Machine-learning estimates, not calculations

{"formula": "SiC", "sg": "P63mc", "case": "F migration by the vacancy mechanism, 4H, on Si's site, paired with a vacancy of Si, charge -1", "xc": "ML-predicted r2SCAN meta-GGA", "migration barrier [eV]": 6.09}